orthorhombic Al3Cr6Fe3Ru3Pt4 (space group Pmmn)
functional: ML-r²SCAN
shear modulus: 92 GPa

Sc3InN(110) [Pm-3m]/MgSiAs2(100) [I-42d]
functional: ML-r2SCAN+rVV10
remark: this method failed a lab check
work of separation: 2.25 J/m²